Output of a DFT surrogate for known or invented materials

| compound | symmetry | system | method | remark | result |
|---|---|---|---|---|---|
| Rb<sub>2</sub>LiFeF<sub>6</sub> | Fm-3m, #225 | (111) slab | ML-r2SCAN+U | - | specific surface energy 0.4 J m⁻² |
| Ge/Hg<sub>0.3125</sub>Zn<sub>0.6875</sub>S<sub>0.875</sub>Se<sub>0.125</sub> heterojunction (substrate: Si<sub>0.78125</sub>Ge<sub>0.21875</sub>(110)) | - | - | ML-HSE06 + SOC | this method failed a lab check | valence-band offset (first layer minus the second layer) 1.7 eV |
| PtGaSi | F-43m, #216 | Va<sub>Pt</sub><sup>×</sup> center, Pt-rich conditions | ML-DFT (r2SCAN) | - | E<sub>f</sub> 2.5 eV |
| amorphous Ta<sub>12</sub>Se<sub>46</sub>Te<sub>42</sub> | - | - | ML-r2SCAN with HSE06's shift | a learned potential made the glass; this method failed a lab check | estimated band gap energy by the Tauc method 0.9 eV |
| 4H-SiC(0001) contacted by Ta<sub>5</sub>As<sub>4</sub> | - | - | ML-DFT (r2SCAN) | - | interfacial energy γ 2.0 J m⁻² |
| orthorhombic TiSi(001)/TiO<sub>2</sub>(112) (I4<sub>1</sub>/amd) | - | - | ML-r2SCAN+rVV10 | this method failed a lab check | work of separation 1.5 J m⁻² |
| trigonal Sb<sub>2</sub>Te(0001)/cubic ZnSe(110) | - | - | ML-r2SCAN+rVV10 | this method failed a lab check | work of separation 0.3 J m⁻² |
| ZnS(001) contacted by Hf<sub>5</sub>Sn<sub>3</sub> | - | - | ML-DFT (r2SCAN) | - | interfacial energy γ -0.1 J m⁻² |
| Rb<sub>2</sub>FrNbTe<sub>4</sub> | P2<sub>1</sub>/c, #14 | - | ML-r2SCAN+rVV10 | - | ΔE<sub>f</sub> -1.0 eV/atom |
| P42/mmc PtS(100) on R-3m RbSmO2(10-11) | - | - | ML-r2SCAN+rVV10 with HSE06 band edges | 4f levels left out | valence-band offset (film minus the substrate) 2.1 eV |
| Mg2SnGeP4 | I-4 | (102) surface | ML-r2SCAN+rVV10 | - | specific surface energy 0.9 J m⁻² |
| bilayer Ta2CoSe6 | - | - | ML-r2SCAN+rVV10 | this method failed a lab check | work of separation 0.35 J m⁻² |
| Ru<sub>3</sub>N<sub>2</sub> | R-3m, #166 | (01-18) slab | ML-DFT (r2SCAN) | - | specific surface energy 2.1 J m⁻² |
| InP/In<sub>0.9375</sub>Al<sub>0.0625</sub>As heterojunction (substrate: In<sub>0.28</sub>Al<sub>0.72</sub>As(001)) | - | - | ML-HSE06 + SOC | this method failed a lab check | conduction-band offset (second layer minus the first layer) -0.4 eV |
| In<sub>0.75</sub>Al<sub>0.25</sub>As<sub>0.3125</sub>P<sub>0.125</sub>Sb<sub>0.5625</sub>/Al<sub>0.5</sub>Ga<sub>0.5</sub>As<sub>0.3125</sub>Sb<sub>0.6875</sub> heterojunction (substrate: InSb(001)) | - | - | ML-HSE06 + SOC | this method failed a lab check | valence-band offset (first layer minus the second layer) -0.1 eV |
| cubic ZnS(111)A/cubic TiN(100) | - | - | ML-r2SCAN+rVV10 | this method failed a lab check | work of separation 1.0 J m⁻² |
| Gd<sub>2</sub>CuTiO<sub>6</sub> | P2<sub>1</sub>/c, #14 | - | ML-r2SCAN+U | - | hole effective mass 3.0 mₑ |
| LiV<sub>3</sub>O<sub>6</sub>(TeO<sub>3</sub>)<sub>2</sub> | I-42m, #121 | - | ML-DFT (r2SCAN) | - | electronic dielectric permittivity ε<sub>el</sub> (r2SCAN meta-GGA) 4.9 |
| Rb<sub>3</sub>Co<sub>2</sub>PaO<sub>6</sub> | C2/m, #12 | - | ML-r2SCAN+U | - | ΔE<sub>f</sub> -2.2 eV/atom |
| Y<sub>2</sub>Tl<sub>2</sub>Te<sub>3</sub>S | Cmc2<sub>1</sub>, #36 | Tl<sub>i</sub> center | ML-r2SCAN+rVV10 with HSE06 band edges | further charges may be stable | (+1/0) charge transition level above the VBM 1.0 eV |
| Ba<sub>4</sub>SrZrP<sub>2</sub>I<sub>6</sub>O<sub>9</sub> | P-1, #2 | - | ML-r2SCAN+rVV10 | - | effective mass of electrons 4 mₑ |
| CdSe(0001) contacted by Y<sub>5</sub>Ge<sub>3</sub> | - | - | ML-r2SCAN with HSE06 band edges | this method failed a lab check | n-SBH -0.6 eV |
| Al31Ge16BS16 | P2 | - | ML-hybrid DFT (HSE06) | - | electronic dielectric constant 8 |
| amorphous Te<sub>0.84</sub>Ta<sub>0.16</sub>O<sub>1.783</sub>N<sub>0.198</sub> | - | - | ML-DFT (r2SCAN) | a learned potential made the glass | estimated band gap (tail states included) 2.3 eV |